Crystal; Functional; Result
P21/c Ca3WO6(10-1) on P-421m BaS3(100); ML-r2SCAN+rVV10 with HSE06 band edges; valence band discontinuity ΔEv (positive if higher in Ca3WO6) -2.1 eV
a-As25Sb21Se54 (at.%); an ML model of a learned potential; ρ_mass 4.7 g/cm3